Crystal; Space group; Functional; Cohesive energy [eV/atom]
Ca2Cu7Zn; P-4m2; ML-r2SCAN; 3.34